Formula	Symmetry	Case	Method	Remark	Result
V8Be9Mg3O32	Pnn2	-	ML-r²SCAN	-	shear modulus 52 GPa
BaAg5(11-21) [P6/mmm]/carbon(100) [Fd-3m] stack	-	-	ML-r²SCAN+rVV10	this method failed a lab check	work of interfacial separation 2.16 J m-2
CuMg6	Cmcm	-	ML-r²SCAN	-	ħω_p 5.86 eV
Ca3Si on amorphous HfO2	-	-	ML-r²SCAN	a learned potential made the glass	rigid work of separation 2.94 J m-2
mercury telluride	P6422	Hg_Te–Te_Hg double antisite, charge: 0	ML-r²SCAN+rVV10	-	total energy change on exchanging the positions of two nearby atoms 1.87 eV
Ga6Ba10Rb7SbTe21	P-3m1	-	ML-r²SCAN+rVV10	-	B0 24.5 GPa
V4PbO12	P-1	-	ML-r²SCAN	-	static dielectric constant κ 21.2
Co3Fe3V6Zr4	P4/nmm	-	ML-r²SCAN+rVV10	-	formation enthalpy -0.13 eV atom⁻¹
brownmillerite barium indate	-	Ti on the In site (Ti_In), in the growth that favours it most	ML-r²SCAN with HSE06 band edges	further charges may be stable	defect formation energy with EF halfway between the VBM and CBM -0.63 eV
(081)-oriented Tl3CsBr4 surface	Cmmm	from the bulk band edges	ML-HSE	-	valence band maximum below the vacuum level 5.62 eV
R-3m PtTe(0001) on F-43m InAs(111)B, fit 2	-	-	ML-r²SCAN+rVV10	this method failed a lab check	work of interfacial separation 0.51 J m-2
Mn6PoTe2C4N2	P-3m1	-	ML-HSE	-	estimated bandgap 0.00 eV
Ru2BaO6	P-31m	Ba interstitial migration, ion charge: 2, path: the easiest	ML-r²SCAN on a learned potential's paths	-	migration barrier 0.75 eV
K4SCl2	I41/amd	-	ML-r²SCAN+rVV10	-	formation enthalpy -1.79 eV atom⁻¹
amorphous Al45As41Y10Mg4 oxide	-	-	ML-HSE	a learned potential made the glass	estimated gap with tail states 4.91 eV
Bi2Te3	C2/m	Ga on Bi's site, in the growth that favours it most	ML-r²SCAN+rVV10 with HSE06 band edges	further charges may be stable	defect formation energy with EF halfway between the VBM and CBM 0.57 eV